Estimates, from a fitted model

Table. ML-estimated band gap [eV].
RbBr$_{0.75}$I$_{0.25}$: 6.31
Zn$_{2}$La$_{2}$SbPO$_{2}$: 1.06
S$_{2}$Sc: 1.80
Gd1.74Sc2.26S6: 1.99
SCu$_{3}$Se$_{2}$Cl$_{6}$: 1.98
Ga$_{0.89}$B$_{0.11}$N: 3.54
Hg$_{0.94}$Zn$_{0.06}$Te: 0.14
P$_{0.7}$Ti$_{0.3}$O$_{3}$ (P2$_{1}$/m, no. 11): 3.44
CsMoCu$_{2}$S$_{4}$: 1.95
HgYb$_{2}$Se$_{4}$ (Fd$\bar{3}$m, no. 227): 1.37
YVS2O8: 2.78
DyH2BrO5: 4.77
V$_{4}$AlSe$_{8}$: 0.18
Hg$_{3}$PSe$_{3.96}$S$_{0.04}$Br: 2.25
FeGaCu$_{2}$Te$_{4}$ (I$\bar{4}$2d, no. 122): 0.98
Cr$_{2}$PrLaS$_{6}$: 1.02